None of the values below was calculated or measured; each is a machine-learned estimate of what the named method would yield. Some random noise has been added.

With ML-estimated r2SCAN, the interfacial work of separation (both surfaces relaxed, impurity retained by the one that binds it more strongly) for Au(001)/rutile-type SnO2(100) with S at a dose of 5.5e14 cm^-2 between film and substrate (remark: not checked against measurements) is 0.02 J/m2.
If ML-estimated r2SCAN is used for an overlayer of Cu(001) on α-cristobalite-type SiO2(101) with a sheet density of 4.9e14 C atoms per cm² at the buried interface (remark: not checked against measurements), the resulting interfacial work of separation is 0.0 J/m2.
For reference, the ML-estimated r2SCAN+rVV10 film-substrate work of separation (including relaxation, with the impurity remaining on the surface where it is more stable) for Cu(111) on Ti-ended TiB2(0001) (aluminium diboride structure) with 9.8e14 Cr atoms per square centimetre where the two meet (remark: this method has passed no lab check, and failed one on pairs that react) is 3.5 J/m2.
The ML-estimated r2SCAN+rVV10 data give the relaxed adhesion energy (work per area to split the interface, minimized over which surface keeps the impurity) for La(001) on B-ended aluminium diboride-type TiB2(0001) with 7.4 atoms/nm² of S trapped beneath the film (remark: this method has passed no lab check, and failed one on pairs that react) as about 3.14 J/m².
The short answer is that the ML-estimated r2SCAN film-substrate work of separation (including relaxation, with the impurity remaining on the surface where it is more stable) for Re(0001) deposited over 1.2e15 atoms/cm² of B on X1 oxyorthosilicate-type La2SiO5(-101) (remark: not checked against measurements) is 0.78 J/m².
The relaxed work of adhesion that ML-estimated r2SCAN assigns to the Cu(111)-on-anti-anatase-type Mo2N(001) interface carrying an amount of F equivalent to 0.20 ML (remark: not checked against measurements) is about 1.2 J/m2.
Q: What is the ML-estimated r2SCAN relaxed separation energy per unit area for rutile-type SnO2(100) coated with Nb(110), with B at 2/3 monolayer coverage at the boundary (remark: not checked against measurements)? A: 2.40 J/m2.
With ML-estimated r2SCAN, the interfacial work of separation for Pt(001) deposited over C at an areal density of 10.4 nm^-2 on delafossite-type PtCoO2(11-20) (remark: not checked against measurements) is 1.8 J/m2.
The work of separation after relaxation obtained with ML-estimated r2SCAN for MnP-type NiSi(011) covered first with 3.0 N atoms per square nanometre and then with Pb(001) (remark: not checked against measurements) is 1.29 J/m².
The ML-estimated r2SCAN+rVV10 relaxed film-substrate work of separation for Ti-ended 312 MAX-type Ti3AlC2(0001) coated with TiN(001), with 1.1e15 atoms/cm² of S at the boundary (remark: this method has passed no lab check, and failed one on pairs that react) is 1.42 J/m².
For a system consisting of an overlayer of NiAl(110) on WB(112) (α-MoB structure) with S at 5.2 atoms per nm² at the buried interface (remark: this method has passed no lab check, and failed one on pairs that react), the ML-estimated r2SCAN+rVV10 relaxed work of separation (cost per unit area of detaching the film, with the impurity on the more favourable face) is about 1.4 J/m2.
At the ML-estimated r2SCAN level, the work of adhesion (energy per area to part the interface into relaxed surfaces, leaving the impurity where the energy is lower) for the Bi(0001)/PtSi(111) (MnP structure) boundary decorated with 5.3 atoms of Cl per square nanometre (remark: not checked against measurements) is about 0.05 J/m².
If you need the relaxed adhesion energy (work per area to split the interface, minimized over which surface keeps the impurity) for the Zn(0001)/rhombohedral trifluoride-type AlF3(11-20) boundary decorated with S at an areal density of 6.5 nm^-2 (remark: not checked against measurements), ML-estimated r2SCAN gives about 0.4 J/m2.
